Neural-network predictions for real and hypothetical materials (not simulated directly).

Crystal & Theory & Remark & Hole barrier from the first layer into the second layer [eV] \\
\hline
BaSnO3/Ba0.5Pb0.5TiO3 on AgNbO3(001) & an ML model of a dielectric-dependent hybrid + SOC & this method failed a lab check & -1.6 \\
junction between K$_{0.5}$Ag$_{0.5}$TaO$_{3}$ and YLuO$_{3}$, coherently strained to (001)-oriented LSAT & an ML model of a dielectric-dependent hybrid + SOC & this method failed a lab check & -0.1 \\
junction between La$_{0.5}$Bi$_{0.5}$ScO$_{3}$ and BaZr$_{0.75}$Hf$_{0.25}$O$_{3}$, coherently strained to (001)-oriented LaScO$_{3}$ & an ML model of a dielectric-dependent hybrid + SOC & this method failed a lab check & 1.2 \\
junction between Ba$_{0.5}$Sr$_{0.5}$HfO$_{3}$ and La$_{0.5}$Bi$_{0.5}$In$_{0.5}$Y$_{0.5}$O$_{3}$, coherently strained to (001)-oriented SrTiO$_{3}$ & an ML model of a dielectric-dependent hybrid + SOC & this method failed a lab check & -1.3 \\